Machine-learning estimates, not calculations

At the estimated r2SCAN+rVV10 level, NaF (110) covered by Be (0001) (remark: this method failed a lab check: a work of adhesion's change between two substrates) shows a work of separation W_sep of 0.5 J m⁻².

At the estimated r2SCAN+rVV10 level, a PtGe2 (101)/AgScO2 (01-12) stack (remark: this method failed a lab check: work of separation) shows a work of separation W_sep of 1.1 J m⁻².

According to estimated r2SCAN+rVV10, Pm-3m HoTl(111) on P4/nmm CaHBr(001) (remark: this method failed a lab check: work of separation) has a work of separation W_sep of 0.4 J m⁻².

At the estimated r2SCAN+rVV10 level, a NbSe2 (0001)/Pr2O2Te (101) stack (remark: this method failed a lab check: work of separation) shows a work of separation W_sep of 0.7 J m⁻².

At the estimated r2SCAN+rVV10 level, a Pt3Si (11-1)/BaO (100) stack (remark: this method failed a lab check: work of separation) shows a work of separation W_sep of 1.1 J m⁻².

According to estimated r2SCAN+rVV10, Ti-terminated Ti2GaC (0001) covered by Na (110) (remark: this method has passed no lab check, and failed one on pairs that react) has a work of separation W_sep of 1.4 J m⁻².

According to estimated r2SCAN+rVV10, a Cu2CdSiTe4 (001)/Li3NbO4 (100) stack has a work of separation W_sep of 0.5 J m⁻².

According to estimated r2SCAN+rVV10, Au(001) on Mo-ended Mo2B(001) (CuAl2 structure) (remark: this method has passed no lab check, and failed one on pairs that react) has a work of separation W_sep of 3.8 J m⁻².

According to estimated r2SCAN+rVV10, a DyH2 (110)/Mo3Te4 (10-11) stack has a work of separation W_sep of 1.3 J m⁻².

According to estimated r2SCAN+rVV10, a KZnF3 (110)/TiS3 (001) stack has a work of separation W_sep of 0.2 J m⁻².

At the estimated r2SCAN+rVV10 level, a CuAu (110)/IrSi (011) stack shows a work of separation W_sep of 2.7 J m⁻².

According to estimated r2SCAN+rVV10, a SrNbO3 (100)/LaGaO3 (100) stack (remark: this method failed a lab check: work of separation) has a work of separation W_sep of 3.1 J m⁻².